formula & symmetry & system & method & remark & result \\
\hline
NdOCl & P4/nmm & - & ML-r2SCAN shifted to the HSE06 gap & - & photon energy hν at the 10 per micron onset of direct absorption 7.04 eV \\
CrGeV$_3$S$_8$ & R3m & - & ML-r2SCAN+rVV10 & - & shear wave velocity 3.38 km/s \\
ordered K$_{0.8}$Rb$_{0.2}$Cl & Amm2 & - & ML-r2SCAN+rVV10 shifted to the HSE06 gap & - & long-wavelength Δn 0.0013 \\
WIr$_6$Al & P4/mmm & - & ML-DFT (r2SCAN) & - & elastic anisotropy (universal index) 0.222 \\
trigonal TiTe$_2$(0001) contact on matlockite-type NdOCl(001) & - & - & ML-r2SCAN+rVV10 with HSE06 band edges & this method failed a lab check; 4f levels left out & Schottky barrier to the valence band 3.01 eV \\
Ca$_{10}$(PO$_4$)$_6$Se & P-3 & - & ML-r2SCAN shifted to the HSE06 gap & - & photon energy hν at the 1 per micron onset of direct absorption 5.50 eV \\
CaPtS$_2$ & Pmmm & - & ML-DFT (r2SCAN) & - & cohesive energy per atom with spin-orbit coupling (SOC) 4.58 eV atom⁻¹ \\
Gd3(BO3)Se3 & P-1 & - & ML-DFT (r2SCAN) & - & estimated volume deformation potential of the minimum direct band gap 1.54 eV \\
CrCoP2 & P21/m & - & ML-DFT (r2SCAN) & - & interband ε$_2$ at 0.5 eV 32.9 \\
Fr$_7$GaBr$_{12}$ & R-3 & - & ML-r2SCAN+rVV10 shifted to the HSE06 gap & - & direct contribution to the absorption coefficient at 589 nm 0.2 per μm \\
Cu$_2$CdSnTe$_4$ & I-42m & point defect In$_\text{Cd}$, defect formation energy minimized over growth conditions & ML-r2SCAN+rVV10 with HSE06 band edges & further charges may be stable & defect formation energy ΔH$_D$,q (q = +1, E$_F$ = E$_V$) -0.06 eV \\
C-B-P glass (14 at.% B and 9 at.% P, balance C) & - & - & ML-DFT (r2SCAN) & a learned potential made the glass & mean bond length ⟨d⟩ 1.676 Å \\
NaSrIr$_3$Ge$_3$ & P4/nmm & - & ML-DFT (PBEsol) & - & Young's modulus 115 GPa \\
FeCo$_2$ & Fd-3m & - & ML-DFT (r2SCAN) & - & Debye temperature Θ$_D$ based on the mean phonon frequency ⟨ω⟩ 412 K \\
ZnPd$_3$Ag & C2/c & - & ML-DFT (r2SCAN) & - & crystal binding energy relative to isolated atoms 3.57 eV atom⁻¹ \\
CsGdS2 & R-3m & - & ML-r2SCAN+rVV10 & - & volume per atom 29.6 Å³ per atom \\